Estimates for ideal, clean interfaces

| Compound | Method | Remark | Work of separation [J m-2] |
|---|---|---|---|
| film of YbIn(111) on Bi(01-15) | surrogate r²SCAN+rVV10 | - | 1.3 |
| film of Ir(110) on La2Hf2O7(110) | surrogate r²SCAN+rVV10 | this method failed a lab check: work of separation | 1.51 |
| film of Ag(110) on Ni3S2(01-12) | surrogate r²SCAN+rVV10 | - | 2.36 |
| P-3m1 Ta2C(0001) on Pm-3m TlCl(100) | surrogate r²SCAN+rVV10 | this method failed a lab check: work of separation | 0.66 |
| film of NbSe2(0001) on PtIn2(110) | surrogate r²SCAN+rVV10 | - | 1.03 |
| film of SbI3(10-11) on zinc-blende BN(100) | surrogate r²SCAN+rVV10 | - | 0.51 |
| film of LaCu2(0001) on BiF3(010) | surrogate r²SCAN+rVV10 | this method failed a lab check: work of separation | 3.49 |
| film of ScNbO4(010) on OsAl2(001) | surrogate r²SCAN+rVV10 | - | 1.79 |
| film of Ni2Si(101) on ZrB2(11-20) | surrogate r²SCAN+rVV10 | - | 4.35 |
| film of NbRh3(111) on Sm(0001) | surrogate r²SCAN+rVV10 | - | 3.7 |
| rutile-structured GeO2(110) with a Ni(111) overlayer | surrogate r²SCAN+rVV10 | this method failed a lab check: a work of adhesion's change between two substrates | 1.49 |
| film of NiSi(001) on Rb2P3(111) | surrogate r²SCAN+rVV10 | this method failed a lab check: work of separation | 1.07 |